Estimated by a model fitted to DFT

cubic lithium(110) deposited on rhombohedral thorium(IV) nitride (0001) by estimated r2SCAN+rVV10 (remark: this method failed a lab check: work of separation) => work of separation (WoS) 1.31 J m-2
lanthanum oxyorthosilicate ($\bar{1}$01) covered by palladium(111) by estimated r2SCAN+rVV10 (remark: this method failed a lab check: a work of adhesion's change between two substrates) => interfacial cleavage energy 1.22 J m-2